Approximate values from a learned model for possibly hypothetical materials (not calculations):

| Formula | Symmetry | System | Theory | Remark | Result |
|---|---|---|---|---|---|
| Al<sub>4</sub>CdSb<sub>4</sub>S | No. 160 | point defect F<sub>S</sub>, in the growth environment that most promotes this defect | ML-r2SCAN with HSE06 band edges | further charges may be stable | formation energy with Fermi level in mid gap 1.59 eV |
| HfN(100)/BaNbO<sub>3</sub>(100) junction | - | - | ML-r2SCAN+rVV10 | this method failed a lab check | work of separation 2.44 J/m² |